Machine-learning estimates, not calculations

The H_i–Be_Hf complex in baddeleyite-type hafnium oxide was studied in surrogate DFT-HSE06, where its E_bind for Be_Hf^{-2} + H_i^{+1} ⇌ (Be_Hf–H_i)^{-1} (isolated defects minus complex) equals 1.56 eV.

Within estimated DFT-HSE06, Ga on Zr's site next to Ti on Hf's site in HfZrO4 [Pc] (an ordered alloy) is found to have an E_bind for neutral defects (isolated defects minus complex) of 0.22 eV.

The Te_O–P_Si complex in α-quartz silica [P3_221, no. 154] was studied in surrogate DFT-HSE06, where its E_bind for P_Si^{+1} + Te_O^{+2} ⇌ (P_Si–Te_O)^{+3} (isolated defects minus complex) equals -1.33 eV.

The W_B–Si_N complex in zinc-blende boron nitride was studied in ML-estimated DFT-HSE06, where its E_bind for Si_N^{-1} + W_B^{+2} ⇌ (Si_N–W_B)^{+1} (isolated defects minus complex) equals 3.12 eV.

Within ML-DFT-HSE06, the Ga_In–Be_In complex in bixbyite indium oxide [Ia-3, no. 206] is found to have an E_bind for neutral defects (isolated defects minus complex) of 0.12 eV.

Within surrogate DFT-HSE06, the Mo_Hf–Cl_O complex in hafnon (hafnium silicate) is found to have an E_bind for Cl_O^{-1} + Mo_Hf^{-1} ⇌ (Cl_O–Mo_Hf)^{-2} (isolated defects minus complex) of 1.39 eV.

The Ni_i–Si_F complex in alpha-calcium fluoride was studied in ML-DFT-HSE06, where its E_bind for Si_F^{-1} + Ni_i^{0} ⇌ (Si_F–Ni_i)^{-1} (isolated defects minus complex) equals 1.72 eV.

Within surrogate DFT-HSE06, the Y_Ga–Ni_Ga complex in gallium phosphide is found to have an E_bind for Ni_Ga^{-1} + Y_Ga^{0} ⇌ (Ni_Ga–Y_Ga)^{-1} (isolated defects minus complex) of 0.05 eV.